Surrogate-model predictions

| Formula | Theory | Remark | Work of separation per unit area [J/m2] |
|---|---|---|---|
| rhombohedral RbSmS₂(11-20) covered by trigonal TiSe₂(0001) | estimated r²SCAN+rVV10 | this method failed a lab check: work of separation | 0.4 |
| zircon TbVO₄(100) covered by trigonal BaMg₂Bi₂(10-11) | estimated r²SCAN+rVV10 | - | 0.8 |